yttrium manganese oxide Y2Mn2O5 (No. 58) | ML-r2SCAN+U | electron effective mass: 0.51 m_e
amorphous Ge8Se35Te57 | ML-r2SCAN+rVV10 (remark: a learned potential made the glass) | density: 5.20 g/cm³
lead titanium oxide Pb2TiO6 (No. 15) | ML-r2SCAN+rVV10 | electron effective mass: 0.37 m_e
CaBi(PO4)F2 (No. 4) | ML-r2SCAN+rVV10 | formation energy: -2.82 eV/atom
Ca15SrO4H24(24-1) slab (No. 8) | ML-r²SCAN | surface energy: 0.59 J/m2
Na(110) in contact with NaTaO3(010) | ML-r2SCAN+rVV10 with HSE06 band edges | electron barrier: -0.08 eV
In0.3125Ga0.6875As0.5P0.5/AlAs heterojunction (substrate: InAs(001)) | ML-HSE06+SOC (remark: this method failed a lab check) | electron barrier from the first layer into the second: 0.46 eV
Ti3Bi intermetallic (No. 167), (10-14) surface plane | ML-r²SCAN | work function: 3.60 eV
magnesium indium gallium telluride Mg2InGa5Te11 (No. 4), (010) surface plane | an ML model of the study of adsorption in HSE06 (starting from r2SCAN+rVV10's structures) | adsorption energy of H by HSE06: 0.58 eV
Li2MoO2S2 (No. 15) | ML-r2SCAN+rVV10 (remark: without LO-TO splitting) | highest zone-center phonon: 879 cm-1
Pb2NbO2(SeO3)2N (No. 4), Pb-on-Nb antisite defect (Pb_Nb) | ML-HSE06 (remark: further charges may be stable) | transition level above valence band (0/-1): 0.88 eV
largely disordered Y3La/amorphous HfSiO4 interface | ML-r²SCAN (remark: a learned potential made the glass) | unrelaxed work of separation: 3.68 J/m²
MnPoO3 (R-3), (32-51) surface | ML-r2SCAN+U+rVV10 | ionization potential: 4.60 eV
GaAsP (P fraction 0.8125)/InAs heterojunction (substrate: In0.525Ga0.475P(001)) | ML-HSE06+SOC (remark: this method failed a lab check) | electron barrier from the first layer into the second: -0.70 eV
amorphous B20Fe75P5 | ML-r²SCAN (remark: a learned potential made the glass; the modulus is about 15% above a fully relaxed glass's) | Young's modulus: 175 GPa
Ge17H19ClO2 (No. 4) | ML-r2SCAN+rVV10 | electron effective mass: 1.07 m_e
cubic GaN(110) covered by V2O5(001) | ML-r2SCAN+rVV10 (remark: this method failed a lab check) | work of separation: 0.61 J/m²
amorphous Bi0.69In0.31O1.5 | ML-r2SCAN+rVV10 (remark: a learned potential made the glass) | formation energy: -1.43 eV/atom
Ba2Sr4V3Br3O12 (No. 2), temperature: 300 | ML-r²SCAN | mean lattice thermal conductivity with one isotope of each element at 300 K by the Boltzmann equation in r2SCAN: 0.78 W/(m K)
La2PbAt2 (P-3m1) | ML-r2SCAN+rVV10 | estimated band gap: 0.37 eV
Sr0.5Ca0.5SnO3/SrSn0.5Ti0.5O3 on BaTiO3(001) | an ML model of a dielectric-dependent hybrid+SOC (remark: this method failed a lab check) | hole barrier from the first layer into the second: -0.44 eV
amorphous Si0.6La0.4O1.8/GaAs stack | ML-r2SCAN with hybrid band edges (remark: a learned potential made the glass; this method failed a lab check) | electron barrier: 3.00 eV
rock-salt MgO, substitutional Cl on the O site (Cl_O), in the growth limit that most favours this defect | ML-r2SCAN with HSE06 band edges (remark: further charges may be stable) | formation energy with Fermi level in mid gap: 1.83 eV
CrPd3 intermetallic (No. 139), (102) surface plane | ML-r²SCAN | work function: 4.52 eV
Ta9O21(PO4) (I-4) | ML-r²SCAN | electronic permittivity by r2SCAN: 4.53
titanium tantalum germanide Ti5Ta2Ge (No. 69) | ML-r²SCAN | shear modulus: 56 GPa
Cu2InSbTe4 (No. 43), substitutional Co on the Sb site (Co_Sb) | an ML model of the study of a defect (r2SCAN+rVV10, against HSE06's band edges) (remark: further charges may be stable) | defect's formation energy in mid-gap, under the growth that favours it: 1.01 eV
InSb2P3S12 (No. 82) | ML-HSE06 | estimated band gap: 2.65 eV
calcium iridium zinc boride CaIr2Zn2B (No. 123), (104) surface plane | ML-r2SCAN+rVV10 | work function: 4.18 eV
HfIr3/6H-SiC(0001) | ML-r2SCAN with HSE06 band edges (remark: this method failed a lab check) | electron barrier: 1.18 eV
Ti2Cr3Si (P63/mmc), (0001) surface | ML-r²SCAN | surface energy: 2.80 J/m2
zirconium selenide ZrSe3 (No. 11), substitutional F on the Se site (F_Se), in the growth limit that most favours this defect | ML-r2SCAN+rVV10 with HSE06 band edges (remark: further charges may be stable) | formation energy with Fermi level in mid gap: 1.19 eV